Approximate values from a learned model for possibly hypothetical materials (not calculations):

[ML-r2SCAN+U and HSE06] Ba4Cu4O11 [Pm]: max. longitudinal piezo coefficient d = 4.2 pC/N